Neural-network predictions for real and hypothetical materials (not calculations).

ML-r2SCAN meta-GGA predicts that RuMg₂Sb₂ in P-3m1 has an ε″(633 nm) of 11.
ML-r2SCAN meta-GGA predicts that SrMg₃Ir in Pm has an ε″(633 nm) of 12.
ML-r2SCAN meta-GGA predicts that La₃Al₈Co₉Rh₄ in Cm has an ε″(633 nm) of 21.
ML-r2SCAN meta-GGA predicts that Sr₃Ti₂Fe₂Cu₆Pd₇ in Pmmn has an ε″(633 nm) of 21.
ML-r2SCAN meta-GGA gives Ga₆Fe₃Ru₂Rh₉ in P1 an ε″(633 nm) of 28.
ML-r2SCAN meta-GGA predicts that Y₃Co₁₁B₄ in P6/mmm has an ε″(633 nm) of 22.
ML-r2SCAN meta-GGA predicts that Ca₆Al₇Fe₇Ge₈ in R3 has an ε″(633 nm) of 19.
ML-r2SCAN meta-GGA gives Y₄Cu₃Ni₂P₈Pt₃ in Ima2 an ε″(633 nm) of 15.
ML-r2SCAN meta-GGA predicts that Sr₃Ni₂In₇ in R-3m has an ε″(633 nm) of 15.
ML-r2SCAN meta-GGA predicts that BaPt2In2 in I4/mmm has an ε″(633 nm) of 12.
ML-r2SCAN meta-GGA predicts that Ca₂Pd₃PtGa₄ in P-4m2 has an ε″(633 nm) of 12.
ML-r2SCAN meta-GGA predicts that CaPt₄Zn₈ in I4/mmm has an ε″(633 nm) of 9.